ML-r2SCAN+rVV10 predicts that Sn6Nb5S16 (#8) has an imaginary part of the dielectric constant due to interband transitions at 0.5 eV of 6.3.

ML-r2SCAN+rVV10 predicts that C2H8N5O3As (#14) has a ΔE to next CB of 0.03 eV.

ML-r2SCAN+rVV10 gives Mn2Pd2AcTe4 (#156) a DOS at EF with SOC of 0.229 per eV per atom.

ML-r2SCAN meta-GGA predicts that AgInAl4Te8 (#5) has an optical polarizability of 76 Å³ per formula unit.

ML-r2SCAN meta-GGA predicts that La3Zn8Sn3 (#71) has an imaginary permittivity ε″ at 633 nm of 25.7.

ML-r2SCAN meta-GGA gives Ti3Al2Ge3P2Ru10 (#123) a bulk resistivity times mean free path along the axis where the product is largest of 46.4 ×10⁻¹⁶ Ω m².

ML-r2SCAN+rVV10 predicts that barium stannate (110) on a silver aluminate (10-10) substrate has an interface dipole Δ of -0.34 eV.

ML-r2SCAN meta-GGA predicts that ScRu2In (P4/nmm) has a 400–700 nm absorption cross section per volume of a sphere in water in the small-particle limit of 12.1 μm²/μm³.

ML-r2SCAN+rVV10 gives Cs2KAcCl6 (#14) a ΔE to next CB of 0.16 eV.

ML-r2SCAN meta-GGA predicts that Cu7TlSb2P2 (#139) has a ⟨ε2^inter⟩ (800–2500 nm) of 38.1.

ML-r2SCAN meta-GGA gives WGa3 (#194) a r.m.s. Fermi speed of 5.35 ×10⁵ m/s.

ML-r2SCAN meta-GGA gives Ru4Zn3Bi (#6) a K of 155 GPa.

ML-r2SCAN meta-GGA predicts that ScCrMn2Se4 (P2/m) has a C13 of 51 GPa.

ML-r2SCAN+rVV10 shifted to the HSE06 gap predicts that TbOBr (#59) has a birefringence in the long-wavelength limit of 0.090.

ML-r2SCAN+SOC predicts that CsScHgSe3 (Cmcm) has a linear spin-splitting coefficient for holes of 0.0000 eV Å.

ML-r2SCAN+rVV10 gives La6Ge2AsBr3 (#12) a minimum Drude plasma frequency over polarization directions of 2.39 eV.